CaFeSi3 in I4mm, No. 107
functional: ML-r²SCAN
bulk resistivity at room temperature: 40 μΩ-cm

LaFeBi2 in P4/nmm, (113) surface
functional: ML-r²SCAN+rVV10
electron work function: 3.8 eV